Machine-learning estimates for real and hypothetical materials:

[ML-r2SCAN+rVV10] glassy Pb/Si-doped Ta2O5 (14 cation % Pb and 9 cation % Si) (remark: a learned potential made the glass): ρ = 7.2 g/cm3
[ML-r2SCAN] amorphous W47Au53 (remark: a learned potential made the glass): ρ = 16.3 g/cm3